Within ML-r²SCAN with HSE06 band edges, Pt incorporated on the Zn sublattice in Zn₄Se₃S (P4̄3m) (growth conditions giving the lowest defect formation energy) (remark: further charges may be stable) is found to have a formation energy with Fermi level in mid gap of 1.86 eV.
Cl incorporated on the F sublattice in Ag₂Zn₃F₈ (C2/m) (growth conditions giving the lowest defect formation energy) was studied in ML-r²SCAN with HSE06 band edges (remark: further charges may be stable), where its formation energy with Fermi level in mid gap equals 0.56 eV.
Within ML-r²SCAN with HSE06 band edges, a Bi-on-Sr antisite in Fr₂SrCaBi₂ (Pmc2₁) (growth conditions giving the lowest defect formation energy) (remark: further charges may be stable) is found to have a formation energy with Fermi level in mid gap of 1.61 eV.
Within an ML model of the study of a defect (r²SCAN+rVV10, against HSE06's band edges), a P interstitial in MgHg₂Cd₂Se₅ (I4̄m2) (remark: further charges may be stable) is found to have a defect's formation energy in mid-gap, under the growth that favours it of 1.77 eV.
Within an ML model of the study of a defect (r²SCAN+rVV10, against HSE06's band edges), a H interstitial in Pr₂NBr₂Cl (Ibam) (remark: further charges may be stable) is found to have a defect's formation energy in mid-gap, under the growth that favours it of 0.62 eV.
Interstitial Li in BiOS (I4/mmm) was studied in an ML model of the study of a defect (r²SCAN+rVV10, against HSE06's band edges) (remark: further charges may be stable), where its defect's formation energy in mid-gap, under the growth that favours it equals 1.41 eV.
The Ca self-interstitial in sodalite-type tetracalcium trialuminate (growth conditions giving the lowest defect formation energy) was studied in ML-r²SCAN with HSE06 band edges (remark: further charges may be stable), where its formation energy with Fermi level in mid gap equals -1.38 eV.
Within ML-r²SCAN+rVV10 with HSE06 band edges, a Sn interstitial in germanium monoxide (Pca2₁) (growth conditions giving the lowest defect formation energy) (remark: further charges may be stable) is found to have a formation energy with Fermi level in mid gap of 3.35 eV.
Within ML-r²SCAN with HSE06 band edges, a Bi-on-Se antisite in Bi₆GeSe₁₀ (R3̄m) (growth conditions giving the lowest defect formation energy) (remark: further charges may be stable) is found to have a formation energy with Fermi level in mid gap of 0.66 eV.
Tb incorporated on the Ag sublattice in AgAl₅S₈ (F4̄3m) (growth conditions giving the lowest defect formation energy) was studied in ML-r²SCAN with HSE06 band edges (remark: further charges may be stable), where its formation energy with Fermi level in mid gap equals 1.57 eV.
Within ML-r²SCAN+rVV10 with HSE06 band edges, In incorporated on the Mg sublattice in Mg₃BeSe₄ (P4̄3m) (growth conditions giving the lowest defect formation energy) (remark: further charges may be stable) is found to have a formation energy with Fermi level in mid gap of 0.06 eV.
Within an ML model of the study of a defect (r²SCAN, against HSE06's band edges), a substitutional S atom in silicon (Cmcm) (remark: further charges may be stable) is found to have a defect's formation energy in mid-gap, under the growth that favours it of 2.29 eV.